Ca5IrGa2 in P2/m by ML-DFT-r2SCAN -> Drude plasma frequency 2.25 eV
ErMn7O12 in Im-3 by ML-r2SCAN+U -> Drude plasma frequency 2.58 eV